Machine-learning estimates, not calculations

- 4H-SiC (P63mc), Ga substituting for C paired with an O atom at an interstitial site: ML-estimated HSE06 binding energy (positive if they attract) (Fermi level at the valence band's top) 1.27 eV
- sinoite (Si2N2O), Li_i interstitial beside interstitial H: ML-predicted HSE06 Fermi-level-dependent binding energy at mid-gap 0.67 eV
- zircon-type ZrSiO4, complex of a Hf_Zr substitution and a Zr interstitial: estimated HSE06 binding energy (positive if they attract) (between neutral defects) 0.86 eV
- monoclinic HfO2 (P21/c), nearest-neighbor pair of a vacant O site and P in place of one O atom: ML-predicted HSE06 neutral-state association energy 2.7 eV
- 2H-MoS2 (P63/mmc), single Re atom replacing Mo directly beside one Mo atom in place of a host S atom: surrogate HSE06 binding energy with the Fermi level at the conduction band's bottom 0.37 eV
- wurtzite AlN, one As atom in place of a host N atom and Li substituting for Al on neighbouring sites: ML-estimated HSE06 complex binding energy for total charge +1 3.62 eV
- α-Al2O3 (R-3c), nearest-neighbor pair of a nitrogen atom occupying an oxygen site and iron replacing an aluminum atom: ML-estimated HSE06 stabilization energy of the pair in Fe_Al(-1) + N_O(-1) → Fe_Al–N_O(-2) -0.51 eV
- SiGe, ordered as zinc blende (the real alloy is random), Bi on Ge's site next to Pd on Si's site: estimated HSE06 binding energy (Fermi level at the valence band's top) 0.13 eV
- bixbyite Sc2O3, Ba_Sc-Be_Sc complex: ML-HSE06 binding energy in the neutral charge state 1.79 eV
- diamond cubic Si (Fd-3m), S on Si's site next to interstitial vanadium (V, which isn't a vacancy): estimated DFT-HSE06 binding energy E_b for (S_Si–vanadium_i)• from S_Si× + vanadium_i• (> 0 is attractive) 1.6 eV
- anatase TiO2, indium replacing a titanium atom paired with a vacancy on the titanium site: ML-predicted HSE06 binding energy evaluated at the conduction band's bottom -0.22 eV
- tetragonal SrTiO3 (I4/mcm), nearest-neighbour configuration of Hf at a site normally held by Sr and substitutional Li on the Sr site: ML-HSE06 binding energy (positive if they attract) (Hf_Sr(0) + Li_Sr(-1) → Hf_Sr–Li_Sr(-1)) -0.03 eV